Values estimated by a neural network for materials that may not exist:

ML-DFT-r2SCAN run on amorphous ZrO2/crystalline IrNb interface, interfacial oxygen 2 nm⁻² (remark: a learned potential made the glass) finished: work per unit area to separate the interface without relaxation = 4.20 J m⁻²
ML-r²SCAN+rVV10 run on TaN(11-20) [P-6m2]/Ba3Nb2O8(0001) [R-3m] interface (remark: this method failed a lab check) finished: work of separation per unit area = 1.60 J m⁻²
ML-DFT-r2SCAN run on Zr4BTe4 (space group #89) finished: formation energy = -1.02 eV per atom
ML-DFT-r2SCAN run on BaPtIn2 (space group Cmcm), (010) surface finished: electron work function = 2.18 eV